Compound; Symmetry; System; Functional; Remark; Result
HgCd4Te5; I-4m2; -; ML-r2SCAN; -; shear modulus μ 14 GPa
P4/nmm PrOI(001)/R-3m B(10-11); -; -; ML-r²SCAN+rVV10; this method failed a lab check; work of interfacial separation 0.5 J m⁻²
Li2RhI8; C2/m; -; ML-r²SCAN+rVV10; -; m_e* 1.2 mₑ
Ti(11-20)/monolayer h-BN contact; -; -; ML-r²SCAN+rVV10; -; W_ad (unrelaxed) 1.4 J m⁻²
Ba2Rh2Al; Cmce; -; ML-r2SCAN; -; predicted band-gap energy 0.0 eV
LuMoN3; Pna21; (010) surface; ML-r²SCAN+U; -; ionisation energy 5.9 eV
KBa2BiO5; Immm; -; ML-HSE06; -; predicted band-gap energy 2.8 eV
MnZnSe2; P-4m2; (112) surface; ML-RPBE; -; E_ad of O using RPBE 1.6 eV
MnAl2Sn; P-1; -; ML-r2SCAN; -; room-temperature resistivity 60 μΩ cm
NaMnF3; R3c; (11-20) slab; ML-r²SCAN+U; -; γ_surf 0.6 J m⁻²
NbC2H6SeBr5; P-1; -; ML-r²SCAN+rVV10; -; m_e* 7 mₑ
ScMnRhPt; F-43m; (331) slab; ML-PBEsol; -; γ_surf 1.9 J m⁻²
ScTiIrCu; F-43m; -; ML-r2SCAN; -; E_form -0.6 eV/atom
C7H10NO6P; P-1; -; ML-HSE06; -; predicted band-gap energy 4.4 eV
P-6m2 WN(10-10)/P63/mmc MoTe2(0001); -; -; ML-r²SCAN+rVV10; this method failed a lab check; work of interfacial separation 0.5 J m⁻²
amorphous Sn80Te20 oxide; -; -; ML-r2SCAN; a learned potential made the glass; low-frequency dielectric constant 15
TiCoPtAu; R-3m; -; ML-r2SCAN; -; plasma frequency 2.9 eV
Fm-3m Pt(100)/I-42d AgAlS2(110); -; -; ML-r²SCAN+rVV10; this method failed a lab check; work of interfacial separation 2.2 J m⁻²
Be5Te3S2; I-4m2; N on Te's site, in the growth that favours it most; ML-r²SCAN with HSE06 band edges; further charges may be stable; formation energy (E_F = E_g/2) 1.4 eV
C; P63/mmc; dilute Ir dopant; ML-r²SCAN+rVV10; -; enthalpy of dissolution of the solute from its elemental form 5.6 eV
ScB12 on a Ge(100) substrate; -; -; ML-r²SCAN with HSE06 band edges; this method failed a lab check; Schottky barrier height for electrons 0.5 eV
amorphous 32.3La2O3-29Al2O3-38.7ZrO2 (mol%); -; -; ML-r²SCAN+rVV10; a learned potential made the glass; per-atom formation energy -3.6 eV/atom
Fe(110) on SnO2(110) (rutile structure); -; -; ML-r²SCAN+rVV10 with HSE06 band edges; -; Schottky barrier height for electrons -0.3 eV
Mg2Sb2Te5; P-3m1; neutral missing Mg atom, magnesium-rich environment; ML-r2SCAN; -; ΔE_f 2.4 eV
NaZnAgSnO4; P-3m1; -; ML-HSE06; -; predicted band-gap energy 2.1 eV
Ag; -; dilute Zn dopant; ML-r2SCAN; -; enthalpy of dissolution of the solute from its elemental form -0.1 eV
MgFe4O7; Pnma; -; ML-r2SCAN; -; incompressibility 142 GPa
MnAl2Te4; I-4; -; ML-r2SCAN; -; directionally averaged lattice thermal conductivity κ_l at 300 K for a monoisotopic composition (Peierls–Boltzmann equation, r2SCAN) 5 W m⁻¹ K⁻¹
I-42d CdSnAs2(100) on C2/m Al2O3(100); -; -; ML-r²SCAN+rVV10 with HSE06 band edges; -; valence-band edge of the film above that of the substrate 3.4 eV
amorphous Hf0.72Zr0.21Si0.07O1.505N0.33; -; -; ML-r2SCAN; a learned potential made the glass; low-frequency dielectric constant 21
SrYAuTe2S; Cmcm; (023) surface; ML-r²SCAN+rVV10; -; γ_surf 0.6 J m⁻²
NaSmCoWO6; P21; -; ML-r²SCAN+U; 4f levels left out; predicted band-gap energy 2.9 eV